# Estimates from a network trained on simulations for possibly hypothetical materials

Calculations on In2H2Br3Cl (No. 156) with ML-r²SCAN+rVV10 shifted to the HSE06 gap yield an Abbe value of 18.
Calculations on CeV3(InO3)4 (R32) with ML-r²SCAN+U shifted to the HSE06 gap yield an Abbe value of 16.
With ML-r²SCAN+rVV10 shifted to the HSE06 gap, we obtain for C12H12CsO12Sm (C2221) an Abbe value of 30.
With ML-r²SCAN+U shifted to the HSE06 gap, we obtain for CuNb2O6 (No. 1) an Abbe value of 26.
With ML-r²SCAN shifted to the HSE06 gap, we obtain for Ac2MnO2Se2 (No. 115) an Abbe value of 15.
Calculations on C2HO2Cl3 (No. 14) with ML-r²SCAN+rVV10 shifted to the HSE06 gap yield an Abbe value of 48.
With ML-r²SCAN+rVV10 shifted to the HSE06 gap, we obtain for C16H14MoN2O4 (No. 15) an Abbe value of 12.
With ML-r²SCAN+rVV10 shifted to the HSE06 gap, we obtain for C12H17Ge3O3 (Fmm2) an Abbe value of 22.
Calculations on Cs2RbK3F6 (No. 12) with ML-r²SCAN shifted to the HSE06 gap yield an Abbe value of 85.
With ML-r²SCAN shifted to the HSE06 gap, we obtain for Mg2Sc2Al4Ni3O14 (No. 4) an Abbe value of 47.
Calculations on KPa(PO4)2 (No. 13) with ML-r²SCAN shifted to the HSE06 gap yield an Abbe value of 36.
With ML-r²SCAN+rVV10 shifted to the HSE06 gap, we obtain for C2H6F3NOSi (No. 14) an Abbe value of 87.
With ML-r²SCAN shifted to the HSE06 gap, we obtain for La3Y9Pu4F24 (No. 14) an Abbe value of 8.
With ML-r²SCAN shifted to the HSE06 gap, we obtain for CuNb2O3(AsO4)2 (R-3c) an Abbe value of 29.
Calculations on LuScTl2AgF9 (No. 225) with ML-r²SCAN shifted to the HSE06 gap yield an Abbe value of 46.
Calculations on Rb2HfO3 (No. 62) with ML-r²SCAN shifted to the HSE06 gap yield an Abbe value of 44.
With ML-r²SCAN shifted to the HSE06 gap, we obtain for FrAsClF3 (No. 2) an Abbe value of 36.
Calculations on Li4RuH6 (No. 167) with ML-r²SCAN shifted to the HSE06 gap + SOC yield an Abbe value of 20.
Calculations on YSnF7 (No. 4) with ML-r²SCAN shifted to the HSE06 gap yield an Abbe value of 89.
Calculations on Ba3TeO6 (No. 148) with ML-r²SCAN shifted to the HSE06 gap yield an Abbe value of 43.
With ML-r²SCAN+U shifted to the HSE06 gap, we obtain for Al2CrFe2OF13 (R-3) an Abbe value of 34.
With ML-r²SCAN shifted to the HSE06 gap, we obtain for KBiPdF6 (No. 102) an Abbe value of 28.
With ML-r²SCAN+rVV10 shifted to the HSE06 gap, we obtain for KYSe2 (R-3m) an Abbe value of 12.
With ML-r²SCAN shifted to the HSE06 gap + SOC, we obtain for KNaAgF6 (No. 5) an Abbe value of 10.